Estimates, from a fitted model

# ML-estimated modulus of rigidity [GPa]; ML-estimated polycrystalline bulk modulus [GPa]; ML-estimated Debye temperature [K]
Mg₀.₁₂Mn₂.₄₃Al₁.₉Ga₀.₀₈Fe₀.₄₇Si₃O₁₂ = 94 177 713
La₂Ge₂S₇ = 21.6 46.1 266
ZrMnB = 104 164 510
SmGaN2O8 = 26.1 64 360
CdSeO₄ = 27.4 63 308
Yb₂C₂S₇ = 15.4 33.3 229
Ni4Sb10.64Sn1.36 = 40.4 87 244
Rh₂₃B₅₀ = 118 260 595
Gd₂Ta₆Pd₃S₂₁ = 29.6 57 245
BaGaCl₅ = 10.2 21.2 193
Mn₂AlCu₂ = 52 94 363
As₂SrAl₂O₇ = 26.6 57 359
Cd₂SiH₂O₅ = 28.1 76 348
MgSb = 23.4 42.1 248
TaInSe2 [P-6m2] = 21.7 48.1 167
Y4NbRh = 22.1 65 204
BaTm₂Al₂O₇ = 96 164 510
K₄Ba₃F₁₀ [C2/c] = 18.2 38.8 278
V₁.₀₅Ge₂.₉₅ [Im3̄m] = 92 117 438
Dy₃Ge₃Pt₂ = 54 119 280
Ca₀.₉La₀.₁FeAs₂ = 39.7 69 300
GeMo2 = 104 236 464
TaSi₀.₈₄₆Al₀.₀₉₄ = 122 214 428
Zr₃GeC₂ = 116 177 560